Neural-network predictions for possibly hypothetical materials

According to ML-r²SCAN, a sodium/aluminum nitride (10-10) Schottky contact has an interface energy E_int of 1.91 J/m2.